# Surrogate-model predictions for known or invented materials (not first-principles results)

[an ML model of a dielectric-dependent hybrid + SOC] junction between β-Ga1.75Al0.25O3 and β-Al1.25In0.25Ga0.5O3, pseudomorphic on β-Al0.5Ga1.5O3(010) (remark: this method failed a lab check): electron barrier from the first layer into the second = 0.48 eV
[an ML model of a dielectric-dependent hybrid + SOC] β-Al0.75Ga1.25O3/β-Al0.75In0.25GaO3 on β-In0.25Ga1.75O3(001) (remark: this method failed a lab check): electron barrier from the first layer into the second = -0.15 eV
[an ML model of a dielectric-dependent hybrid + SOC] junction between LaLuO3 and BaSnO3, pseudomorphic on KTaO3(001) (remark: this method failed a lab check): electron barrier from the first layer into the second = -4.02 eV
[an ML model of a dielectric-dependent hybrid + SOC] β-Al0.75In0.25GaO3/β-AlGaO3 on β-Al0.5Ga1.5O3(001) (remark: this method failed a lab check): electron barrier from the first layer into the second = 0.51 eV
[an ML model of a dielectric-dependent hybrid + SOC] junction between β-Ga1.5In0.5O3 and β-Ga1.75Al0.25O3, pseudomorphic on β-Al0.75In0.5Ga0.75O3(001) (remark: this method failed a lab check): electron barrier from the first layer into the second = 0.40 eV
[an ML model of a dielectric-dependent hybrid + SOC] junction between β-AlGa0.75In0.25O3 and β-Ga2O3, pseudomorphic on β-AlGaO3(−201) (remark: this method failed a lab check): electron barrier from the first layer into the second = -0.61 eV
[an ML model of a dielectric-dependent hybrid + SOC] junction between KNb0.25Ta0.75O3 and KNbO3, pseudomorphic on PbSnO3(001) (remark: this method failed a lab check): electron barrier from the first layer into the second = -0.42 eV
[an ML model of a dielectric-dependent hybrid + SOC] junction between β-Ga2O3 and β-In0.5Al1.5O3, pseudomorphic on β-Al1.5Ga0.5O3(001) (remark: this method failed a lab check): electron barrier from the first layer into the second = 0.75 eV
[an ML model of a dielectric-dependent hybrid + SOC] junction between BaTi0.5Zr0.5O3 and La0.5Y0.5Al0.75Lu0.25O3, pseudomorphic on SrTiO3(001) (remark: this method failed a lab check): electron barrier from the first layer into the second = 2.93 eV
[an ML model of a dielectric-dependent hybrid + SOC] junction between β-Ga0.75Al1.25O3 and β-Al2O3, pseudomorphic on β-Ga2O3(001) (remark: this method failed a lab check): electron barrier from the first layer into the second = 0.71 eV
[an ML model of a dielectric-dependent hybrid + SOC] junction between Ca0.5Sr0.5ZrO3 and BaZrO3, pseudomorphic on BaSnO3(001) (remark: this method failed a lab check): electron barrier from the first layer into the second = -0.55 eV
[an ML model of a dielectric-dependent hybrid + SOC] junction between PbHfO3 and SrTi0.25Zr0.75O3, pseudomorphic on GdScO3(001) (remark: this method failed a lab check): electron barrier from the first layer into the second = 0.36 eV
[an ML model of a dielectric-dependent hybrid + SOC] junction between SrTiO3 and NaSb0.75Ta0.25O3, pseudomorphic on SrZrO3(001) (remark: this method failed a lab check): electron barrier from the first layer into the second = -0.68 eV
[an ML model of a dielectric-dependent hybrid + SOC] β-AlIn0.25Ga0.75O3/β-Al0.5In0.5GaO3 on β-Al0.5In0.25Ga1.25O3(010) (remark: this method failed a lab check): electron barrier from the first layer into the second = -0.70 eV
[an ML model of a dielectric-dependent hybrid + SOC] junction between BaSnO3 and Sr0.5Ba0.5HfO3, pseudomorphic on PrScO3(001) (remark: this method failed a lab check): electron barrier from the first layer into the second = 2.69 eV
[an ML model of a dielectric-dependent hybrid + SOC] β-In0.25Ga1.75O3/β-Al1.5Ga0.5O3 on β-AlIn0.5Ga0.5O3(−201) (remark: this method failed a lab check): electron barrier from the first layer into the second = 1.16 eV
[an ML model of a dielectric-dependent hybrid + SOC] junction between NaTaO3 and Sr0.5Ba0.5TiO3, pseudomorphic on SrTiO3(001) (remark: this method failed a lab check): electron barrier from the first layer into the second = -0.48 eV
[an ML model of a dielectric-dependent hybrid + SOC] Ba0.5Sr0.5Ti0.5Ge0.5O3/KTaO3 on AgSbO3(001) (remark: this method failed a lab check): electron barrier from the first layer into the second = -1.13 eV
[an ML model of a dielectric-dependent hybrid + SOC] junction between Ba0.5Ca0.5Sn0.5Ti0.5O3 and KNbO3, pseudomorphic on LaGaO3(001) (remark: this method failed a lab check): electron barrier from the first layer into the second = -1.96 eV
[an ML model of a dielectric-dependent hybrid + SOC] KTaO3/Ba0.5Sr0.5Zr0.25Ti0.75O3 on SrSnO3(001) (remark: this method failed a lab check): electron barrier from the first layer into the second = -0.06 eV
[an ML model of a dielectric-dependent hybrid + SOC] junction between LaYTe3 and Ag0.5K0.5TaO3, pseudomorphic on La0.5Bi0.5ScO3(001) (remark: this method failed a lab check): electron barrier from the first layer into the second = -0.57 eV
[an ML model of a dielectric-dependent hybrid + SOC] β-Al1.5Ga0.5O3/β-Ga2O3 on β-Al1.25In0.25Ga0.5O3(001) (remark: this method failed a lab check): electron barrier from the first layer into the second = -1.34 eV
[an ML model of a dielectric-dependent hybrid + SOC] junction between SrTiO3 and SrSn0.75Zr0.25O3, pseudomorphic on SrSnO3(001) (remark: this method failed a lab check): electron barrier from the first layer into the second = 1.14 eV
[an ML model of a dielectric-dependent hybrid + SOC] junction between β-Al0.25In0.5Ga1.25O3 and β-AlGa0.5In0.5O3, pseudomorphic on β-Al0.25Ga1.75O3(010) (remark: this method failed a lab check): electron barrier from the first layer into the second = 0.35 eV
[an ML model of a dielectric-dependent hybrid + SOC] junction between Ag0.5K0.5TaO3 and LaScO3, pseudomorphic on AgNbO3(001) (remark: this method failed a lab check): electron barrier from the first layer into the second = 2.55 eV
[an ML model of a dielectric-dependent hybrid + SOC] junction between SrHfO3 and KSb0.25Ta0.75O3, pseudomorphic on KTa0.75Sb0.25O3(001) (remark: this method failed a lab check): electron barrier from the first layer into the second = -2.28 eV
[an ML model of a dielectric-dependent hybrid + SOC] YInO3/PbSnO3 on LaScO3(001) (remark: this method failed a lab check): electron barrier from the first layer into the second = -1.27 eV
[an ML model of a dielectric-dependent hybrid + SOC] junction between AgNbO3 and KTaO3, pseudomorphic on NdGaO3(001) (remark: this method failed a lab check): electron barrier from the first layer into the second = 0.62 eV
[an ML model of a dielectric-dependent hybrid + SOC] junction between LaGa0.25Al0.75O3 and LaSc0.25Al0.75O3, pseudomorphic on YInO3(001) (remark: this method failed a lab check): electron barrier from the first layer into the second = 0.34 eV
[an ML model of a dielectric-dependent hybrid + SOC] junction between Ca0.5Sr0.5HfO3 and Ba0.5Ca0.5Sn0.25Ge0.75O3, pseudomorphic on Ba0.5Sr0.5TiO3(001) (remark: this method failed a lab check): electron barrier from the first layer into the second = -3.62 eV
[an ML model of a dielectric-dependent hybrid + SOC] junction between YIn0.25Sc0.75O3 and KNb0.75Ta0.25O3, pseudomorphic on KNbO3(001) (remark: this method failed a lab check): electron barrier from the first layer into the second = -3.43 eV
[an ML model of a dielectric-dependent hybrid + SOC] junction between NaNbO3 and BiSc0.25Al0.75O3, pseudomorphic on K0.5Ag0.5TaO3(001) (remark: this method failed a lab check): electron barrier from the first layer into the second = 0.37 eV